Surrogate-model predictions

At the surrogate r2SCAN level, O-site Te with an adjacent O vacancy carrying total charge -2 in La2O3 (hexagonal) shows a hopping barrier for long-range diffusion of 3.35 eV.
At the ML-predicted HSE06 level, As hopping via vacancies in CaF2 in Fm-3m (fluorite-type, on Ca's site, paired with a vacancy of Ca, charge +1) shows a rate-limiting migration barrier of 2.3 eV.